ML estimates for materials that may not exist (not first-principles results)

| Compound | Space group | System | Functional | γ_surf [J/m²] |
|---|---|---|---|---|
| Mg2Ir2Ga | Immm | (114) surface | ML-DFT (r2SCAN) | 1.4 |
| Y2TiRe3 | R-3m | (10-14) surface | ML-DFT (r2SCAN) | 2.2 |
| GeNb3O6 | R-3, no. 148 | (70-71) face | ML-r²SCAN+U+rVV10 | 0.8 |
| SmBiO3 | R3c, no. 161 | (10-14) face | ML-r²SCAN+rVV10 | 1.0 |
| LaGa2P3 | I-4m2, no. 119 | (1 1 2) face | ML-r²SCAN+rVV10 | 0.8 |
| Ta3WNS | P4mm | (001) surface | ML-DFT (r2SCAN) | 0.3 |
| Ag3Te2Se | P-3m1, no. 164 | (0001) face | ML-DFT (r2SCAN) | 0.2 |
| La6Fe2Au | Immm | (112) surface | ML-DFT (r2SCAN) | 0.8 |
| BaBi2CoS5 | I4/mcm | (001) surface | ML-DFT (r2SCAN) | 0.4 |
| La10Sb4TeP5 | P321, no. 150 | (10-10) face | ML-r²SCAN+rVV10 | 1.1 |
| Ce2PrMgAl9Cu2 | P4mm, no. 99 | (0 0 1) face | ML-DFT (r2SCAN) | 1.1 |
| PdIn3Sn | C2/m | (11-1) surface | ML-DFT (r2SCAN) | 0.5 |
| TiTaRh2 | Fm-3m, no. 225 | (1 1 1) face | ML-DFT (PBEsol) | 2.1 |
| NiZnTi2O6 | P4/mmm, no. 123 | (1 0 3) face | ML-DFT (r2SCAN) | 0.9 |
| TiNbCAs | P63mc, no. 186 | (10-12) face | ML-DFT (r2SCAN) | 2.1 |
| Y5Hf3Se8 | P4/mmm, no. 123 | (1 0 0) face | ML-DFT (r2SCAN) | 0.5 |
| Ba4Mg3Ga2 | C2/m, no. 12 | (2 0 -1) face | ML-DFT (r2SCAN) | 0.4 |
| CuAlCSiAs2P2 | P1, no. 1 | (0 2 1) face | ML-DFT (r2SCAN) | 0.9 |
| Sr2B2O5 | Pnma | (100) surface | ML-DFT (r2SCAN) | 0.6 |
| Pt3Te | R-3, no. 148 | (10-10) face | ML-DFT (r2SCAN) | 0.7 |
| NiZr2Se4 | C2/m, no. 12 | (1 1 -1) face | ML-DFT (r2SCAN) | 0.4 |
| BaRa3Hf4O12 | Pm, no. 6 | (0 0 1) face | ML-DFT (r2SCAN) | 1.2 |
| Pt3GeGa5 | Imm2, no. 44 | (0 5 1) face | ML-DFT (r2SCAN) | 1.0 |
| C2H3KN10O3 | P21/c | (11-3) surface | ML-DFT (r2SCAN) | 0.2 |